Task: estimate the ML-r2SCAN meta-GGA result for monoclinic Ca1 K2 O6 Pt2 (C2/m, monoclinic).
Answer: density of states effective mass of holes 6.5 m0